Surrogate-model predictions

Q: What does estimated HSE06 give for the Ca_Si-Mn_i complex in silicon?
A: The binding energy (attraction positive) for Ca_Si(-1) + Mn_i(+1) → Ca_Si–Mn_i(0) is 1.84 eV.

Q: What does estimated HSE06 give for B at an Al site paired with an extra, interstitial Cu atom in α-Al2O3?
A: The pair binding energy at total charge -1 is 2.87 eV.